{"formula": "orthorhombic Rb7Ta2I3O18", "sg": "Pnma, orthorhombic", "xc": "ML-r²SCAN", "formation energy [eV per atom]": -1.67}